According to ML-r2SCAN+U, KYCrO<sub>4</sub> [No. 13] has a density of states effective mass of holes of 6.4 mₑ.
At the ML-r2SCAN+rVV10 level, Cs<sub>4</sub>NpSe<sub>4</sub> [No. 12] shows a density of states effective mass of holes of 4.1 mₑ.
At the ML-r2SCAN level, Y<sub>2</sub>Ga<sub>2</sub>O<sub>2</sub>TeSe [No. 99] shows a density of states effective mass of holes of 2.07 mₑ.
At the ML-r2SCAN level, Ba<sub>3</sub>Pu<sub>4</sub>O<sub>12</sub> [No. 204] shows a density of states effective mass of holes of 5.2 mₑ.
According to ML-r2SCAN, SrH<sub>22</sub>C<sub>16</sub> [No. 65] has a density of states effective mass of holes of 5.5 mₑ.
At the ML-r2SCAN level, BiIMgS<sub>4</sub> [No. 74] shows a density of states effective mass of holes of 2.31 mₑ.
According to ML-r2SCAN+rVV10, RbPbPS4 [P21/m] has a density of states effective mass of holes of 3.65 mₑ.
According to ML-r2SCAN+rVV10, RbZnAuS2 [Cmme] has a density of states effective mass of holes of 1.05 mₑ.
At the ML-r2SCAN+rVV10 level, YGaSe3 [Cm] shows a density of states effective mass of holes of 1.63 mₑ.
At the ML-r2SCAN level, Ra2O3 [Pmn21] shows a density of states effective mass of holes of 5.2 mₑ.
According to ML-r2SCAN, Nb<sub>3</sub>AsSb<sub>6</sub>Se<sub>24</sub> [No. 146] has a density of states effective mass of holes of 4.5 mₑ.
At the ML-r2SCAN+rVV10 level, KAl<sub>2</sub>Br<sub>7</sub> [No. 14] shows a density of states effective mass of holes of 9.3 mₑ.
According to ML-r2SCAN, Bi<sub>4</sub>BIrPtO<sub>12</sub> [No. 14] has a density of states effective mass of holes of 4.6 mₑ.
According to ML-r2SCAN+rVV10, C<sub>16</sub>H<sub>13</sub>F<sub>6</sub>N<sub>5</sub>O [No. 1] has a density of states effective mass of holes of 11.6 mₑ.
According to ML-r2SCAN+rVV10, Ba<sub>4</sub>GeAs<sub>4</sub> [No. 218] has a density of states effective mass of holes of 3.80 mₑ.
At the ML-r2SCAN+U level, Mn<sub>3</sub>Fe<sub>2</sub>Mo(PO<sub>4</sub>)<sub>6</sub> [No. 1] shows a density of states effective mass of holes of 6.9 mₑ.